Estimates for ideal, clean interfaces

ML-estimated r²SCAN+rVV10 predicts that In(101) on Ti-ended Ti2SnC(0001) (211 MAX structure) (remark: this method has passed no lab check, and failed one on pairs that react) has a work of separation (WoS) of 3.13 J/m².
ML-estimated r²SCAN+rVV10 gives P-3m1 Ac2O3(0001) on Fm-3m RbBr(100) a work of interfacial separation of 0.38 J/m².
ML-estimated r²SCAN+rVV10 predicts that Pnma PtGe(101) on Pm-3m Fe4N(110) has a work of interfacial separation of 3.61 J/m².
ML-estimated r²SCAN+rVV10 gives F-43m AlAs(100) on I-4 ZnIn2Se4(100) a work of interfacial separation of 2.45 J/m².
ML-estimated r²SCAN+rVV10 predicts that a hexagonal La(0001)/TlBr(110) junction (remark: this method failed a lab check: work of separation) has a work of interfacial separation of 1.21 J/m².
ML-estimated r²SCAN+rVV10 gives Ibam Ba2ZnAs2(010) on P6222 CrSi2(10-10) a work of interfacial separation of 1.3 J/m².
ML-estimated r²SCAN+rVV10 predicts that TiAl(101) in contact with Si-ended Ti₃SiC₂(0001) (remark: this method has passed no lab check, and failed one on pairs that react) has a work of separation (WoS) of 3.85 J/m².
ML-estimated r²SCAN+rVV10 predicts that P-3m1 Sb2Te(0001) on P4/mmm TiAl(001) has a work of interfacial separation of 2.8 J/m².
ML-estimated r²SCAN+rVV10 predicts that a Zr(10-10)/LaSF(001) junction (remark: this method failed a lab check: work of separation) has a work of interfacial separation of 1.84 J/m².
ML-estimated r²SCAN+rVV10 predicts that a Lu(10-10)/CaTi₂O₄(021) junction has a work of interfacial separation of 3.37 J/m².
ML-estimated r²SCAN+rVV10 gives a Zn(10-10)/NbRh₃(111) junction a work of interfacial separation of 4.08 J/m².
ML-estimated r²SCAN+rVV10 gives a Nb₆C₅(021)/Sb(01-15) junction a work of interfacial separation of 1.49 J/m².
ML-estimated r²SCAN+rVV10 gives a SiTe₂(10-10)/Ir₂Si(100) junction a work of interfacial separation of 2.72 J/m².
ML-estimated r²SCAN+rVV10 gives F-43m GaAs(100) on R-3m LaCuO2(01-12) a work of interfacial separation of 0.96 J/m².
ML-estimated r²SCAN+rVV10 gives Fm-3m Co(100) on Cmcm CrB(010) a work of interfacial separation of 5.07 J/m².
ML-estimated r²SCAN+rVV10 gives a Ti(10-11)/HfIr₃(100) junction a work of interfacial separation of 7.15 J/m².
ML-estimated r²SCAN+rVV10 predicts that a ThRh₃(110)/PrScO₃(100) junction (remark: this method failed a lab check: work of separation) has a work of interfacial separation of 2.32 J/m².
ML-estimated r²SCAN+rVV10 predicts that a ZrSi(001)/MoN(11-20) junction has a work of interfacial separation of 3.85 J/m².
ML-estimated r²SCAN+rVV10 predicts that a Ti₂C(111)/Ti(10-11) junction has a work of interfacial separation of 5.18 J/m².
ML-estimated r²SCAN+rVV10 gives P63/mmc Zr(10-10) on P63mc CdS(10-10) (remark: this method failed a lab check: work of separation) a work of interfacial separation of 2.54 J/m².
ML-estimated r²SCAN+rVV10 predicts that a MgCu₂(111)/PdSi(101) junction has a work of interfacial separation of 2.8 J/m².
ML-estimated r²SCAN+rVV10 predicts that Pm-3m Ni3Ge(100) on Fd-3m Si(100) (remark: this method failed a lab check: work of separation) has a work of interfacial separation of 3.99 J/m².
ML-estimated r²SCAN+rVV10 predicts that P63/mmc Nb2AlC(10-10) on Fm-3m Na2S(110) (remark: this method failed a lab check: work of separation) has a work of interfacial separation of 0.97 J/m².
ML-estimated r²SCAN+rVV10 predicts that Fm-3m PaAs(100) on Pm-3m SrTiO3(100) (remark: this method failed a lab check: work of separation) has a work of interfacial separation of 2.36 J/m².